Estimates, from a fitted model

Table. ML-estimated average atomic volume [Å³].
Mn3P6Pt2Pb5O30: 13.15
Nd4MgRh (F-43m, no. 216): 28.7
BC6BrO2F4: 14.04
CeSmS3: 23.5
P3Ni2: 13.40
TmRhO3: 11.10
H12SiS3C4: 11.97
CeSi5Au: 18.38